These calculated values have been blurred a little, so none is exact

At the approximate HSE06 hybrid DFT level, S on O's site next to Sr on Hf's site in monoclinic HfO2 (space group P21/c) (remark: S_O–Sr_Hf(+4) may not be converged) shows a (4+/2+) CTL above the VBM of 1.43 eV. At the approximate HSE06 hybrid DFT level, Al on Hf's site in HfZrO4 (space group Pc) (an ordered alloy) (remark: the host may rearrange around Al_Hf(+1)) shows a (1+/0) CTL above the VBM of 0.4 eV. At the approximate HSE06 hybrid DFT level, the C–H complex (C_N–H_i) in wurtzite AlN (space group P6_3mc) shows a (0/2−) CTL above the VBM of 4.44 eV. At the approximate HSE06 hybrid DFT level, a Mg substitutional on Si in α-quartz SiO2 (remark: the host may rearrange around Mg_Si(+1); a lower state of Mg_Si(+1) may be missing; the host may rearrange around Mg_Si(0)) shows a (1+/0) CTL above the VBM of 0.7 eV. According to approximate HSE06 hybrid DFT, the C–Y complex (C_Al–Y_Al) in corundum (Al2O3) has a (1+/0) CTL above the VBM of 4.69 eV. According to approximate HSE06 hybrid DFT, the Mg–vacancy complex (Mg_B–Vac_B) in h-BN (space group P6_3/mmc) (remark: Mg_B–v_B(-1) has rearranged away from the named sites; Mg_B–v_B(-2) may not be converged; Mg_B–v_B can rearrange into a lower defect) has a (1−/2−) CTL above the VBM of 2.31 eV. According to approximate HSE06 hybrid DFT, the N–Si complex (N_O–Si_Ge) in rutile GeO2 (remark: N_O–Si_Ge(+5) may not be converged; N_O–Si_Ge(+4) has rearranged away from the named sites) has a (5+/4+) CTL above the VBM of 0.53 eV. According to approximate HSE06 hybrid DFT, the Mg–vacancy complex (Mg_Ga–Vac_Ga) in hexagonal GaN (remark: Mg_Ga–v_Ga(+2) can rearrange into a lower defect; the host may rearrange around Mg_Ga–v_Ga(+2); the host may rearrange around Mg_Ga–v_Ga(+1); Mg_Ga–v_Ga can rearrange into a lower defect) has a (2+/1+) CTL above the VBM of 0.05 eV.